| Compound | Functional | Remark | Result |
|---|---|---|---|
| MoTe2(0001) (P63/mmc) on top of La2O3(01-11) (P-3m1) | ML-r²SCAN+rVV10 with HSE06 band edges | - | valence band offset of MoTe2 with respect to La2O3 1.08 eV |
| Fd-3m C(110) on Cmc21 Bi2SiO5(100) | ML-r²SCAN+rVV10 with HSE06 band edges | - | valence band offset of C with respect to Bi2SiO5 1.10 eV |
| SiGe(110) (F-43m) on top of NaHoS2(10-14) (R-3m) | ML-r²SCAN+rVV10 with HSE06 band edges | 4f levels left out | valence band offset of SiGe with respect to NaHoS2 2.17 eV |
| Ag2O(100) (Pn-3m) on top of Si(100) (Fd-3m), coincidence cell 2 | ML-r²SCAN+rVV10 with HSE06 band edges | - | valence band offset of Ag2O with respect to Si -0.71 eV |
| LiI(110) (Fm-3m) on top of Cu2O(110) (Pn-3m) | ML-r²SCAN+rVV10 with HSE06 band edges | - | valence band offset of LiI with respect to Cu2O -1.19 eV |
| Ge2Sb2Te5(0001) (P-3m1) on top of Y3TaO7(100) (C2221) | ML-r²SCAN+rVV10 with HSE06 band edges | - | valence band offset of Ge2Sb2Te5 with respect to Y3TaO7 1.80 eV |
| Pmn21 Cu2ZnSiS4(110) on I4/mmm Sr4P2O(001), fit 2 | ML-r²SCAN+rVV10 with HSE06 band edges | - | valence band offset of Cu2ZnSiS4 with respect to Sr4P2O -0.89 eV |
| Ag5SbS4(010) (Cmc21) on top of WS2(0001) (P63/mmc) | ML-r²SCAN+rVV10 with HSE06 band edges | - | valence band offset of Ag5SbS4 with respect to WS2 -0.85 eV |
| HfZrO4(001) (P-1) [baddeleyite (001)] on top of Lu2O3(100) (Ia-3) | ML-r²SCAN+rVV10 with HSE06 band edges | - | valence band offset of HfZrO4 with respect to Lu2O3 -0.55 eV |
| BaSiN2(010) (Cmce) on top of Y6WO12(01-12) (R-3) | ML-r²SCAN+rVV10 with HSE06 band edges | - | valence band offset of BaSiN2 with respect to Y6WO12 2.49 eV |
| ZnGeP2(100) (I-42d) on top of NbO2(100) (I41/a) | ML-r²SCAN+rVV10 with HSE06 band edges | - | valence band offset of ZnGeP2 with respect to NbO2 0.35 eV |
| I-4 ZnIn2Se4(100) on Cmc21 Ag2GeS3(100) | ML-r²SCAN+rVV10 with HSE06 band edges | - | valence band offset of ZnIn2Se4 with respect to Ag2GeS3 -0.73 eV |
| Ag3PO4(110) (P-43n) on top of BaSrTi2O6(100) (I4mm) [perovskite (110)] | ML-r²SCAN+rVV10 with HSE06 band edges | - | valence band offset of Ag3PO4 with respect to BaSrTi2O6 0.27 eV |
| R-3m RbNdS2(10-14) on P63/mmc BN(0001) | ML-r²SCAN+rVV10 with HSE06 band edges | 4f levels left out | valence band offset of RbNdS2 with respect to BN 1.66 eV |
| CuInS2(101) (I-42d) on top of AgInS2(110) (I-42d) | ML-r²SCAN+rVV10 with HSE06 band edges | - | valence band offset of CuInS2 with respect to AgInS2 0.51 eV |
| BaF2(111) (Fm-3m) on top of GaAs(100) (F-43m), coincidence cell 2 | ML-r²SCAN+rVV10 with HSE06 band edges | - | valence band offset of BaF2 with respect to GaAs -5.70 eV |